Machine-learning estimates, not calculations

crystal & space group & case & functional & remark & result \\
\hline
beta-Si$_{3}$N$_{4}$ & P6$_{3}$/m & pair made of substitutional phosphorus on the nitrogen site and substitutional titanium on the silicon site (P$_\text{N}$–Ti$_\text{Si}$) & estimated HSE06 & shallow levels aren't counted & (+2/+1) defect level above the top of the valence band 0.93 eV \\
HfO2 & Pca21 & La on Hf's site next to interstitial N & ML-estimated HSE06 & shallow levels aren't counted & (+3/+2) defect level above the top of the valence band 0.67 eV \\